# Neural-network predictions for real and hypothetical materials

ML-r²SCAN run on V4Ta3Fe (Pmmm) finished: bulk-to-shear modulus ratio = 3.02